Calculated results with some random noise added

zinc-blende SiC, nitrogen–hydrogen defect pair (N(C)–H(i)) by approximate hybrid DFT (HSE06) => E_bind (neutral defects, energy released on pairing) 1.91 eV
tetragonal SnO, diffusion of the N(O)-V(O) complex, 1- charge state by approximate DFT (r2SCAN) (remark: In r2SCAN, at the highest saddle, a mostly filled level lies 0.15 eV above the host's conduction edge, so with that method's gap the defect may not hold this charge there) => ΔEm for migration in the (0 0 1) plane 1.08 eV